Estimates, from a fitted model

For each compound: ML-estimated fundamental band gap [electron volts]; ML-estimated volume per atom [Å³]
BaGa2Te4: 1.41 35
Ni0.84Mg0.16O: 3.90 9.2
SeBr$_6$Pt$_4$: 1.61 25
GaSb$_{0.17}$P$_{0.83}$ (F-43m): 1.81 22
Na2Ag2ZrSe4: 1.68 24
caesium silver antimony iodide: 1.76 43
CdAg3GeSb3: 0.36 24
Fe$_{0.17}$Nd$_{0.1}$Zr$_{0.9}$Se$_2$: 0.51 24